Formula & Space group & Functional & Effective mass of a hole (m*$_h$) [m0] \\
\hline
PrK$_2$SbS$_4$ & #2 & ML-r2SCAN+rVV10 & 1.21 \\
Ac$_2$BrClF$_4$ & #88 & ML-r2SCAN+rVV10 & 2.98 \\
AlCO$_3$F & #174 & ML-r2SCAN+rVV10 & 5.1 \\
ordered CoGe$_{0.75}$Si$_{0.25}$O$_3$ & #25 & ML-r2SCAN+rVV10 & 9.5 \\
V$_{11}$BiBa$_{18}$O$_{48}$ & #8 & ML-r²SCAN & 18.3 \\
CdMg$_2$SrF$_8$ & #47 & ML-r²SCAN & 5.3 \\
Ca7Ti3P2PdO20 & C2/c & ML-r²SCAN & 9.2 \\
Sr2La2AgAsO8 & C2/m & ML-r²SCAN & 2.26 \\